Crystal	Space group	Case	Theory	Remark	Result
SrSnO3/SrTiO3 heterojunction grown on SrTiO3(001)	-	-	an ML model of a dielectric-dependent hybrid + spin-orbit coupling	this method failed a lab check	conduction band offset of SrTiO3 with respect to SrSnO3 -0.24 eV
La(111) on Sr-ended SrHfO3(010) (orthorhombic perovskite structure)	-	-	ML-r²SCAN+rVV10 with HSE06 band edges	-	E_c − E_F at the interface 1.15 eV
AlAgP2Se6	P-31c	-	ML-r²SCAN+rVV10	-	bulk modulus B 31.5 GPa
NiSc7S5	Cmcm	-	ML-hybrid DFT (HSE06)	-	estimated electronic band gap 0.00 eV
a-HfSiO4–HfTa interface	-	-	ML-DFT (r2SCAN)	a learned potential made the glass	W_sep (unrelaxed) 2.81 J m⁻²
tetragonal Sr2ZnN2(001) contacted by A15 Nb3Te(110)	-	-	ML-r²SCAN+rVV10 with HSE06 band edges	this method failed a lab check	E_c − E_F at the interface 0.30 eV
praseodymium orthotantalate (PrTaO4)	P2_1/c	-	ML-DFT (r2SCAN)	without LO-TO splitting	top zone-centre optical mode 861 1/cm
H12C8N3F5	Imm2	-	ML-r²SCAN+rVV10	-	m_h 4.1 m₀
CaLaLiF6	P3	-	ML-DFT (r2SCAN)	-	formation enthalpy -3.90 eV/atom
Re3K3S4I4	Fm-3m	-	ML-r²SCAN+rVV10	-	bulk modulus B 18.9 GPa
Ca3SiBi2	Pnma	neutral Ca vacancy, Ca-rich	ML-DFT (r2SCAN)	-	E_form 2.62 eV
BiYS	Pnma	migration of the S vacancy, path: the easiest	ML-r²SCAN on a learned potential's paths	-	barrier height for migration 1.49 eV